Rough figures, taken from calculations and perturbed at random.

Going by approximate PBE0, the transition level above valence band (+2/+1) for Li on Ga's site next to N on O's site in β-Ga2O3 (C2/m) should be 2.43 eV.
[approximate PBE0] The transition level above valence band (0/-1) for Al replacing Si adjacent to Hf replacing Si in alpha-quartz silicon dioxide is 1.9 eV.
Density functional theory with approximate r2SCAN puts the transition level above valence band (+2/0) for P replacing C adjacent to F in an interstitial position in 4H-carborundum (remark: P_C–F_i(+2) is lower with its parts further apart) at 0.38 eV.
Approximate PBE0 puts the transition level above valence band (-1/-2) for Zn replacing Al adjacent to Zn replacing Al in alpha-aluminium oxide (R-3c) at about 2.30 eV.
Next is F replacing O adjacent to a missing Si atom in quartz (silicon dioxide) (P3_221), where approximate PBE0 puts the transition level above valence band (+1/0) at about 2.67 eV.
Here the transition level above valence band (0/-2) for a native O interstitial in α-aluminium oxide (R-3c) is given by approximate HSE06 as about 4.58 eV.
Density functional theory with approximate PBE0 puts the transition level above valence band (0/-1) for Sc replacing Hf adjacent to a missing O atom in ferroelectric orthorhombic hafnium dioxide at about 4.96 eV.
Here the transition level above valence band (+1/0) for S replacing P adjacent to Si replacing In in InP (indium(III) phosphide) (remark: at or just beyond a band edge in HSE06) is given by approximate HSE06 as about 1.45 eV.
The predicted transition level above valence band (-1/-2) for Si on the Hf site adjacent to a missing Hf atom in zircon-type hafnium orthosilicate, using approximate PBE0, is about 1.56 eV.
Entry for O replacing P adjacent to Si replacing Ga in GaP (gallium(III) phosphide) (remark: O_P–Si_Ga(-2) has rearranged away from the named sites): approximate r2SCAN transition level above valence band (0/-2) = 1.3 eV.
For a native O interstitial in m-hafnium dioxide, the transition level above valence band (0/-2) expected from approximate r2SCAN is 1.71 eV.
